Neural-network predictions for known or invented materials.

## Sr3Hf2S7 (space group #136), absolute temperature 300 K
ML-r2SCAN+rVV10 results
lattice thermal conductivity κl in the absence of isotopic disorder: 1.35 W/m·K

## La6YTe8 (space group Fm-3m)
ML-r2SCAN+rVV10 results
compression modulus: 53 GPa

## InxGa1−xAs (x = 0.75)/Si0.6875Ge0.1875Sn0.125 heterostructure grown on Si0.95Ge0.05(110)
ML-HSE06 + SOC results
remark: this method failed a lab check
valence band step from Si0.6875Ge0.1875Sn0.125 to In0.75Ga0.25As: 0.12 eV

## Al3Pb on amorphous HfO2
ML-r2SCAN meta-GGA results
remark: a learned potential made the glass
work of separation W_sep without relaxation: 1.48 J/m2